Surrogate-model predictions

monoclinic HfO$_2$ (space group P2$_1$/c), phosphorus–niobium complex (PHf–NbHf); surrogate HSE06 (remark: shallow levels aren't counted); transition level above valence band (-2/-4): 5.2 eV